{"formula": "N4Sc2Ti3", "sg": "P-3m1", "xc": "ML-r²SCAN", "specific isochoric heat capacity cv at T = 298 K [J g⁻¹ K⁻¹]": 0.58}